Estimates, from a fitted model

Columns: ML-estimated thermal conductivity [W/mK]; ML-estimated Debye characteristic temperature [K]; ML-estimated Young's modulus [gigapascals]
CdSi0.9Sn0.1P2 = 9 352 102
NaSnS2 = 3.0 266 57
Si5Ag6Te3O22 = 1.5 351 89
ScSbCl8 = 1.2 164 15.4
LuGG (Lu3Ga5O12) = 7.4 505 234
InAs0.92Sb0.08 = 10 241 69
BaAg2ZrSe4 (I222) = 0.52 158 36.1
CsK4PdCl7 = 0.75 187 21.8